Surrogate-model predictions

[estimated HSE06] aluminium arsenide (AlAs), (Liᵢ–Liᵢ) defect complex: association energy (neutral pair from neutral constituents, isolated defects minus complex) = -0.05 eV
[ML-HSE06] cubic Sc2O3 (Ia-3), Ga on O's site next to W on Sc's site: association energy ((Ga_O–W_Sc) (q = +5) formed from Ga_O (q = +3) + W_Sc (q = +2), isolated defects minus complex) = -0.68 eV
[surrogate HSE06] 3C-SiC (F-43m), P on C's site next to a vacancy of Si: association energy (EF at midgap, isolated defects minus complex) = 2.22 eV
[surrogate HSE06] hexagonal lanthanum sesquioxide, (I_O–Ga_La) defect complex: association energy (neutral pair from neutral constituents, isolated defects minus complex) = 1.49 eV
[ML-HSE06] beta-gallium sesquioxide (C2/m), (Coᵢ–P_Ga) defect complex: association energy (EF at midgap, isolated defects minus complex) = -1.14 eV
[ML-HSE06] germanium (Ge), (Ga_Ge–Au_Ge) defect complex: association energy (EF at midgap, isolated defects minus complex) = 0.18 eV
[surrogate HSE06] gallium mononitride (GaN), (Ge_Ga–Cu_Ga) defect complex: association energy ((Cu_Ga–Ge_Ga) (q = 0) formed from Cu_Ga (q = -1) + Ge_Ga (q = +1), isolated defects minus complex) = 0.56 eV
[estimated HSE06] HfSiO4 (I41/amd), N on O's site next to interstitial Be: association energy ((N_O–Beᵢ) (q = +3) formed from N_O (q = +1) + Beᵢ (q = +2), isolated defects minus complex) = -0.47 eV
[ML-HSE06] tetragonal SrTiO3 (I4/mcm), Ga on Ti's site next to Mg on Ti's site: association energy (neutral pair from neutral constituents, isolated defects minus complex) = 0.45 eV
[ML-HSE06] zinc-blende Si₀.₅Ge₀.₅, (Crᵢ–Sn_Ge) defect complex, an ordered alloy: association energy ((Sn_Ge–Crᵢ) (q = +2) formed from Sn_Ge (q = 0) + Crᵢ (q = +2), isolated defects minus complex) = 0.13 eV
[ML-estimated HSE06] aluminium nitride (AlN), (Coᵢ–B_Al) defect complex: association energy (EF at midgap, isolated defects minus complex) = 0.79 eV
[surrogate HSE06] wurtzite beryllium monoxide, (Hᵢ–Ta_Be) defect complex: association energy ((Ta_Be–Hᵢ) (q = +2) formed from Ta_Be (q = +1) + Hᵢ (q = +1), isolated defects minus complex) = 0.54 eV